Machine-learning estimates, not calculations

formula, method, remark, ideal work of separation [J/m²]
Pm-3m Sr3SnO(100) on Fm-3m NaI(100), ML-estimated r2SCAN+rVV10, this method failed a lab check: work of separation, 0.44
Al(001) in contact with MgF2(100) (rutile type), ML-estimated r2SCAN+rVV10, this method failed a lab check: a work of adhesion's change between two substrates, 0.22
KZnF3(100)/MgTe2(110) interface, ML-estimated r2SCAN+rVV10, -, 0.63
TiW(100) [bcc (100)]/YPt3(100) interface, ML-estimated r2SCAN+rVV10, -, 5.7
Mo2B(001)/HfB2(11-20) interface, ML-estimated r2SCAN+rVV10, -, 4.98
Nb3B4(001)/monoclinic HfZrO4(001) [ferroelectric hafnia (100)] interface, ML-estimated r2SCAN+rVV10, this method failed a lab check: work of separation, 2.47
Pm-3m YAg(100) on Pna21 ZnSiN2(010), ML-estimated r2SCAN+rVV10, this method failed a lab check: work of separation, 3.32
LaPt2(111)/Au(111) interface, ML-estimated r2SCAN+rVV10, -, 2.72
Pm-3m KMgH3(100) on F-43m VFeSb(110), ML-estimated r2SCAN+rVV10, -, 0.85
P21/m Pt6Si5(001) on R3m MoS2(0001), ML-estimated r2SCAN+rVV10, this method failed a lab check: work of separation, 0.83
Ni(111) in contact with PdCoO2(01−12) (delafossite type), ML-estimated r2SCAN+rVV10, "this method has passed no lab check, and failed one on pairs that react", 2.67
CaZn2P2(0001)/SrMg2Sb2(0001) interface, ML-estimated r2SCAN+rVV10, -, 0.89
YRh2(100)/Mo2GaC(0001) interface, ML-estimated r2SCAN+rVV10, -, 4.23
TiSi(001)/Tc(0001) interface, ML-estimated r2SCAN+rVV10, -, 4.33
RuIn3(101)/Lu2Ti2O7(110) interface, ML-estimated r2SCAN+rVV10, -, 1.12
I4/m Ga2Te5(100) on Pmn21 Cu2HgSiSe4(010), ML-estimated r2SCAN+rVV10, -, 0.31
Ba2PbO4(112)/SrO(100) interface, ML-estimated r2SCAN+rVV10, -, 0.66
K(110)/Ti2InN(0001) interface, ML-estimated r2SCAN+rVV10, -, 0.93
Sr(0001)/Au(100) interface, ML-estimated r2SCAN+rVV10, -, 2.53
BAs(110)/MgTa2O6(101) interface, ML-estimated r2SCAN+rVV10, -, 1.08
BiTi8O7(010)/Rh(111) interface, ML-estimated r2SCAN+rVV10, -, 3.75
Al(111)/Sr3SiO(100) interface, ML-estimated r2SCAN+rVV10, this method failed a lab check: work of separation, 1.21
LaSb(100)/WSe2(0001) interface, ML-estimated r2SCAN+rVV10, this method failed a lab check: work of separation, 0.37
Pm-3m ThRh3(110) on I-42d ZnSnP2(110), ML-estimated r2SCAN+rVV10, this method failed a lab check: work of separation, 3.89
P21/c MoO2(100) on F-43m ScNiBi(110), ML-estimated r2SCAN+rVV10, this method failed a lab check: work of separation, 1.6
Im-3m Li(110) on Cmcm ZrSi(111), ML-estimated r2SCAN+rVV10, -, 1.58
Ru(10-11)/cubic C(111) interface, ML-estimated r2SCAN+rVV10, this method failed a lab check: work of separation, 5.64
AgCuS(010)/LiCl(100) interface, ML-estimated r2SCAN+rVV10, -, 0.23
PdAs2(111)/Al(111) interface, ML-estimated r2SCAN+rVV10, -, 2.25
P-31m Ta2N(0001) on Fm-3m VH2(111), ML-estimated r2SCAN+rVV10, -, 5.04
Pr2O2Te(101)/TlInSe2(100) interface, ML-estimated r2SCAN+rVV10, -, 0.38
Cmc21 Ag2GeS3(110) on P63mc InN(0001)A, ML-estimated r2SCAN+rVV10, -, 1.63